Estimates from a network trained on simulations:

When Ba6Nb2O11 in P1 (at 300 K) is calculated with ML-r2SCAN, the isotopically pure lattice thermal conductivity is 0.99 W/(m K).
When ordered Al₀.₇₅Ga₀.₂₅Sb in P4̄3m (300 K) is calculated with ML-r²SCAN+rVV10, the isotopically pure lattice thermal conductivity is 43 W/(m K).
When Rb2PtCl4 in P4/mmm (at 300 K) is calculated with ML-r²SCAN+rVV10, the isotopically pure lattice thermal conductivity is 0.88 W/(m K).
When P₂S₆NF₃ in Pnna (300 K) is calculated with ML-r²SCAN+rVV10, the isotopically pure lattice thermal conductivity is 1.17 W/(m K).